Machine-learning estimates, not calculations

[surrogate HSE06] monoclinic hafnium oxide, complex formed by a substitutional As impurity at the Hf site and a substitutional Sn impurity at the Hf site (remark: shallow levels aren't counted): (-1/-3) defect level above the top of the valence band = 4.61 eV
[surrogate r2SCAN] 4H-silicon carbide (P6_3mc, hexagonal), diffusion of Si-site Ba via Si vacancies, neutral charge state: migration barrier = 4.76 eV